Estimates, from a fitted model

# ML-estimated atomic volume [Å³ per atom]; ML-estimated bulk modulus [GPa]; ML-estimated formation enthalpy [eV/atom]; ML-estimated hardness H [GPa]
OsS₄: 20.9, 26, -0.29, 3.49
InMg₂YSe₅: 25.2, 46, -1.42, 2.55
RuH₉C₃O₂F₃ [#14]: 9.27, 14, -0.81, 1.49
Sn₂BaF₁₂: 14.94, 26, -2.88, 1.97
ordered Ba₀.₅Sr₀.₅CuSe₂: 25.0, 46, -1.23, 1.75
Ge7Li7BrO2W4: 15.26, 90, -0.64, 5.6
Mo₃MnCeO₁₂: 15.02, 74, -2.34, 4.81
Ta₆Sr₃Si₄Se₂₆: 25.7, 31, -0.93, 2.56